Rough figures, taken from calculations and perturbed at random.

The approximate r²SCAN functional places the E_seg (from bulk Si) for Pb incorporated on Ge or Si sites at the boundary between the Ge layer and the underlying Si(110) (0.8×10¹⁴ cm⁻²) at -0.10 eV.
Within the approximate HSE06 approximation, the E_bind for Fermi level at the valence band maximum (energy cost of separating the pair) for the Y_Hf–H_i complex in tetragonal hafnium orthosilicate (HfSiO4) (I41/amd, tetragonal) takes the value about 0.0 eV.
The predicted vacancy–solute binding energy (positive values indicate attraction) for migration of the Pd_Ti–Vac_Ti pair in hexagonal titanium (Ti) (P63/mmc, hexagonal, hcp), using approximate r²SCAN, is about 0.15 eV.
Checked the approximate PBE0 E_bind for C_O^{+4} + Si_Zr^{0} → (C_O-Si_Zr)^{+4} (energy cost of separating the pair) for the C_O–Si_Zr complex in monoclinic zirconium oxide (P21/c, monoclinic) (remark: the host may rearrange around C_O(+4)) and got about 2.75 eV.
For the ideal work of separation (W_sep) of cubic lanthanum monoselenide (100) on hexagonal Ta5N6 (0001), approximate r2SCAN+rVV10 yields about 1.95 J/m².
Next is tetragonal AlInP2 (112) [zincblende (110)] on cubic antiperovskite Ca3PN (110), where approximate r2SCAN+rVV10 puts the ideal work of separation (W_sep) at 1.0 J/m².
In approximate r²SCAN, the E_seg,min associated with Sc-doped Pd at 900 K is 0.3 eV.
For reference, the approximate r²SCAN segregation energy E_seg from the In0.5Al0.5As interior for B_Al, B_Ga or B_In at the In0.5Al0.5As/In0.5Ga0.5As(001) interface (0.72×10¹⁴ cm⁻²) is -0.04 eV.
The approximate r²SCAN GB segregation free energy for Ir-doped Ti at 550 K is -0.44 eV.
